ordered AuIn0.5Al0.5Se2 (#82) was studied in ML-r2SCAN+rVV10, where its absorption cross section per unit volume of a small sphere in water from 400 to 700 nm equals 8.90 μm²/μm³.
Ga3Si3RuPt (#164) was studied in ML-r²SCAN, where its absorption cross section per unit volume of a small sphere in water from 400 to 700 nm equals 13.4 μm²/μm³.
Nb2Zn3Co3Mo (P6mm) was studied in ML-r²SCAN, where its absorption cross section per unit volume of a small sphere in water from 400 to 700 nm equals 9.01 μm²/μm³.
Y3Co4B4N3 (#139) was studied in ML-r²SCAN, where its absorption cross section per unit volume of a small sphere in water from 400 to 700 nm equals 17.4 μm²/μm³.
YVFe (#129) was studied in ML-r²SCAN, where its absorption cross section per unit volume of a small sphere in water from 400 to 700 nm equals 13.2 μm²/μm³.
Within ML-r²SCAN, LiGa (P63/mmc) is found to have an absorption cross section per unit volume of a small sphere in water from 400 to 700 nm of 7.94 μm²/μm³.
BaSc2Al9 (P6/mmm) was studied in ML-r²SCAN, where its absorption cross section per unit volume of a small sphere in water from 400 to 700 nm equals 11.6 μm²/μm³.
Within ML-r2SCAN+rVV10, YSc15SiP11 (#83) is found to have an absorption cross section per unit volume of a small sphere in water from 400 to 700 nm of 13.9 μm²/μm³.
Within ML-r²SCAN, Y2ScPt9 (P4/mmm) is found to have an absorption cross section per unit volume of a small sphere in water from 400 to 700 nm of 8.08 μm²/μm³.
Ho3ErAl3InGa3Au (#38) was studied in ML-r²SCAN, where its absorption cross section per unit volume of a small sphere in water from 400 to 700 nm equals 12.1 μm²/μm³.
Within ML-r²SCAN, Zr3NbGa2C2 (#156) is found to have an absorption cross section per unit volume of a small sphere in water from 400 to 700 nm of 13.3 μm²/μm³.
La2IrC (#160) was studied in ML-r2SCAN+rVV10, where its absorption cross section per unit volume of a small sphere in water from 400 to 700 nm equals 16.6 μm²/μm³.
PuCoSi2 (#160) was studied in ML-r²SCAN, where its absorption cross section per unit volume of a small sphere in water from 400 to 700 nm equals 14.3 μm²/μm³.
Co3Cu2Sn3Pt9Rh (#115) was studied in ML-r²SCAN, where its absorption cross section per unit volume of a small sphere in water from 400 to 700 nm equals 14.5 μm²/μm³.
Within ML-r²SCAN, AgGaMg (Pnma) is found to have an absorption cross section per unit volume of a small sphere in water from 400 to 700 nm of 11.3 μm²/μm³.
Mn3Al4N6 (#166) was studied in ML-r²SCAN, where its absorption cross section per unit volume of a small sphere in water from 400 to 700 nm equals 10.7 μm²/μm³.